Y$_{2}$Th$_{2}$Mg$_{2}$SnN$_{6}$ in P4$_{2}$/mcm, No. 132
functional: ML-DFT (r2SCAN)
net spin moment: 0.000 μ_B/atom

KTa$_{3}$O$_{6}$ in Immm, No. 71
functional: ML-r²SCANh
net spin moment: 0.000 μ_B/atom

NbPdZn$_{2}$ in Fm$\bar{3}$m, No. 225
functional: ML-DFT (r2SCAN)
net spin moment: 0.000 μ_B/atom

Rb$_{2}$TeBr$_{6}$ in Aem2, No. 39
functional: ML-r²SCAN+D4
net spin moment: 0.000 μ_B/atom

SrPtTiO$_{4}$ in C2/m, No. 12
functional: ML-r²SCAN+U
net spin moment: 0.000 μ_B/atom

terbium cobalt boride TbCo3B2 in P3
functional: ML-DFT (r2SCAN)
remark: 4f moments left out
net spin moment: 0.001 μ_B/atom

clinopyroxene NaMnGe$_{2}$O$_{6}$
functional: ML-DFT (r2SCAN)
net spin moment: 0.401 μ_B/atom

MnGe$_{2}$O$_{6}$ in Pnnm, No. 58
functional: ML-r²SCAN+U
net spin moment: 0.001 μ_B/atom

Cs$_{3}$As$_{6}$P in P4$_{1}$, No. 76
functional: ML-r²SCAN+rVV10
net spin moment: 0.000 μ_B/atom

Ca$_{3}$ScSn$_{12}$ in Cmmm, No. 65
functional: ML-DFT (r2SCAN)
net spin moment: 0.000 μ_B/atom

Zn$_{3}$CaO$_{4}$ in Cmmm, No. 65
functional: ML-r²SCAN+U
net spin moment: 0.000 μ_B/atom

Rh$_{3}$Mg$_{2}$P in P4$_{1}$32, No. 213
functional: ML-DFT (r2SCAN)
net spin moment: 0.000 μ_B/atom

Gd$_{2}$In$_{6}$NiSn$_{4}$ in F$\bar{4}$3m, No. 216
functional: ML-DFT (r2SCAN)
net spin moment: 0.001 μ_B/atom

Li$_{2}$MnIrN$_{4}$ in P3$_{1}$21, No. 152
functional: ML-DFT (r2SCAN)
net spin moment: 0.000 μ_B/atom

Ag$_{2}$RuO$_{3}$ in C2/m, No. 12
functional: ML-DFT (r2SCAN)
net spin moment: 0.000 μ_B/atom

CaMo2O7 in C2/c
functional: ML-DFT (r2SCAN)
net spin moment: 0.000 μ_B/atom

CuSi$_{2}$O$_{5}$ in Pmc2$_{1}$, No. 26
functional: ML-hybrid DFT (HSE06)
net spin moment: 0.001 μ_B/atom

Cs$_{5}$Pa$_{5}$Sn$_{2}$Ge$_{3}$O$_{25}$ in P1, No. 1
functional: ML-DFT (r2SCAN)
net spin moment: 0.000 μ_B/atom

MnPuTe$_{3}$ in Pnma, No. 62
functional: ML-DFT (r2SCAN)
net spin moment: 1.702 μ_B/atom

BaGd2PtO5 in P4/mbm
functional: ML-DFT (r2SCAN)
net spin moment: 0.001 μ_B/atom

Mg$_{16}$ThSi$_{7}$Se$_{32}$ in Cmmm, No. 65
functional: ML-r²SCAN0
net spin moment: 0.000 μ_B/atom

Zn$_{5}$Re$_{2}$N$_{8}$ in Ama2, No. 40
functional: ML-DFT (r2SCAN)
net spin moment: 0.000 μ_B/atom

LiBi$_{4}$PtO$_{8}$ in Cmmm, No. 65
functional: ML-DFT (r2SCAN)
net spin moment: 0.000 μ_B/atom

TcNi6Ir2Pt3 in P63/mmc
functional: ML-DFT (r2SCAN)
net spin moment: 0.255 μ_B/atom